{"compound": "Ag2MgPr2Te6Zn", "space_group": "#63", "method": "ML-r2SCAN+rVV10", "electron effective mass [m_e]": 0.56}
{"compound": "In0.0625Ga0.9375As0.6875P0.3125/AlAs on AlAs(001)", "method": "ML-HSE06+SOC", "remark": "this method failed a lab check", "conduction band offset ΔEc (positive if lower in In0.0625Ga0.9375As0.6875P0.3125) [eV]": 0.04}
{"compound": "Au2KNbS4 (010)", "space_group": "#40", "method": "ML-r2SCAN+rVV10", "surface energy [J/m²]": 0.25}
{"compound": "AlFeLa2O6", "space_group": "#148", "method": "ML-HSE06, on the structure from r2SCAN+U", "electronic part of the relative permittivity (εel)": 4.69}